Estimates, from a fitted model

For each compound: ML-estimated Young's modulus [gigapascals]; ML-estimated thermal conductivity [W/(cm K)]; ML-estimated bulk modulus K [GPa]; ML-estimated shear modulus G [GPa]; ML-estimated highest phonon frequency [cm⁻¹]
Nb5.1Co7.9 | 233 0.121 215 80 322
ScSn3 | 49.6 0.271 61 18 178
HfTaTiNbSi5Pt | 253 0.076 178 100 451
CrH3 (C2/m) | 126 0.150 61 53 1861
W2N | 385 0.285 382 150 562
Eu3BO6 | 148 0.0402 141 57 941
RbSn2 (Fd-3m) | 27.2 0.0121 22.0 11 168
GdSi2B6Os12Ru | 335 0.105 324 130 641
Ti0.4Mn0.6B2 | 449 0.392 233 190 936
Nb3N2 | 371 0.265 280 140 613
Zr2AlN | 244 0.283 157 100 524
Hf3Pt2 | 145 0.069 174 52 207
Mn0.36Co0.64Fe2O4 | 161 0.060 176 59 660
Pt0.4In0.6 | 131 0.55 125 48 173
YLu (Im-3m) | 64 0.142 44.3 26 136
SiB2Rh5 | 211 0.151 245 79 625
Gd5(SiSb)2 | 92 0.0179 64 37 272
Os0.99Ni0.01 | 662 0.97 409 270 215
HfNbCo | 149 0.136 160 52 273
TiGaCu2 | 153 0.307 131 57 243
Ta0.56V0.44C (Fm-3m) | 496 0.265 312 210 703
Ta0.46Fe0.54 | 277 0.074 244 100 347
AlF2 (Fm-3m) | 51 0.0479 35.8 20 633
Yb3NbO7 | 197 0.0159 154 75 817